* Ca2BiI (P-1, No. 2), Li_Ca center: ML-DD-RSH-CAM (remark: further charges may be stable) (+/0) charge transition level above the VBM 0.10 eV
* Ti10V3Zn2In3Fe2 (Cmcm, No. 63): ML-r²SCAN formation energy -0.16 eV per atom